Crystal	Symmetry	Theory	Electronic DOS at the Fermi energy [per eV per atom]
DyNi4In	F-43m	ML-DFT (r2SCAN)	0.72